Estimates, from a fitted model

# ML-estimated thermal conductivity [W/(m K)]; ML-estimated volume per atom [Å³]
RbSrF3: 2.4 20.1
YAlGa: 22 21.1
Y0.53Eu0.47PtSb: 1.9 23.6
Ge0.05Sn0.95S: 1.1 24.4
AgBiBr6Tl2: 0.21 32.5
Dy2.85Tb0.15Sc2S7: 1.4 21.1
SrMg(CS3)2: 1.5 20.6
Zn0.92Mg0.08Se (P63mc): 5.0 23.0
CaGeTe6Se9: 0.53 29.2
Ga0.32In0.68As: 8 26.1
Ca0.81Er0.15F2.19 (Fm-3m): 3.1 13.25
RbAgSe: 0.9 28.4
SrBiPbSe3F: 0.67 26.2
YNi0.6Co0.4S: 2.8 17.71
KCaF3: 4.4 16.75
Fe4B2O9 (C2/m): 10 9.54
Nb0.708Zr0.177B2: 78 9.14
NaLuTe2: 1.8 30.5
Pr2NiRuO6: 2.9 12.00
AlVPd2: 10 14.41
BaSb2H2F14: 1.2 14.15
MnNb2S6: 5.7 19.31
GaGdO5Si: 3.2 11.67
Cs1.8K1.2SiF7: 0.72 17.78
Cd0.1Mg0.9O: 7.6 9.75
NaGa5S8: 2.0 21.9
SrCuSO: 2.4 17.68
C2O3: 4.5 12.28
MnAs0.99Sb0.01: 9 17.21
LiCrSe2: 1.7 18.20
Cs3Bi2I6Cl2.94F0.06 (P-3m1): 0.20 42.4
AsNaTe: 0.9 28.5